To the reader: each result here is what a machine-learned model estimates the named functional would give, not a calculation or measurement. Some random noise has been added.

We consider Ti-terminated Ti₂AlN(0001) coated with thallium(0001), with oxygen impurities at 8.1e14 cm⁻² at the boundary (remark: not checked against measurements), for which the ML-DFT-r2SCAN work of separation is about 0.4 J/m2.
For the binding energy (neutral defects, positive means attraction) of the N-S pair (N_{O}–Sᵢ) in rutile titanium dioxide (P4₂/mnm), ML-DFT-HSE06 yields about 1.7 eV.
Within ML-r2SCAN+rVV10, the relaxed work of separation for a layer of copper(111) on a substrate of molybdenum dioxide (100) with titanium at 0.40 monolayer coverage sandwiched between them (remark: this method has passed no lab check, and failed one on pairs that react) comes to about 2.2 J/m2.
Question: For Be on Ce's site next to interstitial F in ceria (CeO2) (Fm-3m), what is the binding energy (positive if they attract) (between neutral defects) in ML-DFT-HSE06? Answer: 0.4 eV.
